Neither calculated nor measured, every value below is a machine-learned model's estimate of what the named method would find. Some random noise has been added.

For the E_bind (positive if bound) for neutral defects of chromium on the silicon site neighboring the ruthenium interstitial in 3C-SiC (F-43m), estimated HSE yields 2.5 eV.
In estimated HSE, the complex binding energy (neutral defects, energy released on pairing) associated with the Cu_Cd–Pd_i pair in cadmium telluride is 0.92 eV.
For a system consisting of a pair made of a Co dopant on a Ge site and the Sc interstitial in α-quartz GeO<sub>2</sub> (P3<sub>1</sub>21), the estimated HSE E<sub>b</sub> for neutral pair from neutral constituents (energy cost of separating the pair) is about 6.1 eV.
The table lists the estimated HSE E_bind (neutral defects, energy cost of separating the pair) for a ruthenium–aluminum defect pair (Ru_Al–Al_i) in alpha-alumina as 3.2 eV.
We consider interstitial Cl next to interstitial Na in wurtzite GaN (P63mc), for which the estimated HSE binding energy Eb (energy released on pairing) for neutral defects is 2.3 eV.
Applied to a barium–selenium defect pair (Ba_Ca–Se_F) in cubic calcium fluoride, estimated HSE gives the binding energy (positive if they attract) (between neutral defects) as -0.87 eV.
The estimated HSE data give the binding energy for neutral pair from neutral constituents (> 0 is attractive) for a P substitutional on Al adjacent to an interstitial Ti atom in alpha-alumina (R3̄c) as about 3.5 eV.
Note on a complex of an extra Cl atom on the monolayer and Au substituting for Mo at nearest-neighbour separation in 1L-MoS2: pair binding strength (energy by which the neutral pair lies below its separate neutral constituents) with estimated HSE is 1.5 eV.
In this work, the binding energy of the complex (neutral pair from neutral constituents, positive means attraction) for a Te-for-O substitution neighboring a Br-for-O substitution in anatase TiO2 (I41/amd) at the estimated HSE level is about 0.9 eV.
For the binding energy Eb (energy cost of separating the pair) for neutral defects for the (Ruᵢ + Feᵢ) complex in cubic ZnTe, the estimated HSE value is 1.62 eV.
As for a Ga–Bi defect pair (Ga_{B}–Bi_{N}) in h-BN (P6_3/mmc), the binding energy (positive if they attract) (between neutral defects) with estimated HSE comes out at 2.5 eV.
